- Pt3Zn2Ga (P-3m1): ML-DFT-r2SCAN daylight through a 10 nm film 46 %